| Formula | Space group | Functional | Hydrostatic bulk modulus [GPa] |
|---|---|---|---|
| Ba4Cu2F18Ge | P-1 | ML-r²SCAN | 46 |